Calculated results with some random noise added

According to approximate HSE06 hybrid DFT, Zn_Al–O_N in wurtzite AlN (remark: at or just beyond a band edge in HSE06) has a transition level ε(−2/0) measured from the VBM of 5.47 eV. At the approximate HSE06 hybrid DFT level, Zr_Al–C_O in alpha-Al₂O₃ shows a binding energy E_b ((C_O–Zr_Al)⁺¹ formed from C_O⁰ + Zr_Al⁺¹, positive = bound) of 0.26 eV. According to approximate HSE06 hybrid DFT, La on Zr's site next to Mg on Hf's site in HfZrO4 (Pc) (an ordered alloy) has a binding energy E_b ((La_Zr–Mg_Hf)⁻³ formed from La_Zr⁻¹ + Mg_Hf⁻², positive = bound) of -0.26 eV. At the approximate HSE06 hybrid DFT level, a pair made of vanadium on the Si site and Cl on the C site in 4H-SiC (P6₃mc) shows a transition level ε(+1/+2) measured from the VBM of 2.68 eV. At the approximate HSE06 hybrid DFT level, Nb_Hf–Al_Hf in baddeleyite-type HfO₂ shows a binding energy E_b ((Al_Hf–Nb_Hf)⁻² formed from Al_Hf⁻¹ + Nb_Hf⁻¹, positive = bound) of -0.26 eV. According to approximate HSE06 hybrid DFT, diffusion of interstitial Ge in wurtzite GaN (4+ charge state) (remark: In r2SCAN a form with the displaced host atom further from the guest, or the host further rearranged, lies up to 0.5 eV below the lowest compact form) has an E_m in the (0 0 1) plane of 2.02 eV. According to approximate HSE06 hybrid DFT, Cl_O–Al_Zr in monoclinic ZrO₂ has a binding energy E_b (neutral defects, positive = bound) of 5.63 eV. According to approximate r2SCAN meta-GGA, diffusion of interstitial K in zinc-blende GaAs (1+ charge state) has a migration barrier for 3D percolation of 1.7 eV.